1. ilmenite potassium metaantimonate: ML-r²SCAN mean κ_lat at room temperature with no phonon–isotope scattering (r2SCAN phonon BTE) 7 W/(m·K)
2. cubic ZnCd3Te2Se2 in P-43m, 300 K: ML-r2SCAN+rVV10 k_L (no isotope scattering) 4 W/(m·K)